{"compound": "MgZr12Al3", "space_group": "Im-3m", "system": "(211) surface", "method": "ML-r2SCAN meta-GGA", "work function [eV]": 3.60}
{"compound": "ML Bi2Se3 in contact with Ag(110)", "method": "ML-r2SCAN+rVV10 with HSE06 band edges", "remark": "this method failed a lab check", "Schottky barrier height for electrons [eV]": -0.89}